Approximate values from a learned model for materials that may not exist (not simulated directly):

| formula | symmetry | system | method | remark | result |
|---|---|---|---|---|---|
| amorphous Ti<sub>52</sub>Sb<sub>23</sub>Te<sub>11</sub>Se<sub>14</sub> | - | - | ML-r²SCAN+rVV10 | a learned potential made the glass | ρ 5.5 g cm⁻³ |
| ScCd<sub>2</sub>Cu<sub>4</sub>AgGeS<sub>8</sub> | I-42m, tetragonal | Cd<sub>Sc</sub> defect | ML-HSE06 | further charges may be stable | ε(0/+) − E<sub>v</sub> 0.0 eV |